Surrogate-model predictions

crystal & theory & remark & result \\
\hline
Cd (0001)/Sr2PdO3 (001) & ML-predicted r²SCAN+rVV10 & this method failed a lab check: work of separation & work of separation (WoS) 0.66 J/m^2 \\
RhSi (111)/hexagonal BN (0001) & ML-predicted r²SCAN+rVV10 & this method failed a lab check: work of separation & work of separation (WoS) 0.63 J/m^2 \\
Zr5Ge3 (0001)/TlErS2 (0001) & ML-predicted r²SCAN+rVV10 & this method failed a lab check: work of separation & work of separation (WoS) 1.63 J/m^2 \\
Ir (001)/BN (110) (zinc blende structure) & ML-predicted r²SCAN+rVV10 & this method failed its lab check & interfacial cleavage energy 2.48 J/m^2 \\
MnGa (001)/PdSi (011) & ML-predicted r²SCAN+rVV10 & - & work of separation (WoS) 3.05 J/m^2 \\
Ca2GeO4 (100)/InSe (0001) [P-6m2] & ML-predicted r²SCAN+rVV10 & - & work of separation (WoS) 0.33 J/m^2 \\
Pd20Te7 (11-20)/ErAuSn (110) & ML-predicted r²SCAN+rVV10 & this method failed a lab check: work of separation & work of separation (WoS) 2.5 J/m^2 \\
TiN (100)/BeO2H2 (001) & ML-predicted r²SCAN+rVV10 & this method failed a lab check: work of separation & work of separation (WoS) 0.53 J/m^2 \\
Ni3Si (100)/ThN (100) & ML-predicted r²SCAN+rVV10 & - & work of separation (WoS) 3.44 J/m^2 \\
Pd (110)/CuAl2 (211) & ML-predicted r²SCAN+rVV10 & - & work of separation (WoS) 4.69 J/m^2 \\
Ca(001) on Li2O(110) (antifluorite structure) & ML-predicted r²SCAN+rVV10 & this method failed a lab check: a work of adhesion's change between two substrates & interfacial cleavage energy 0.76 J/m^2 \\
ScB2 (11-20)/Zr3Te (110) & ML-predicted r²SCAN+rVV10 & - & work of separation (WoS) 4.6 J/m^2 \\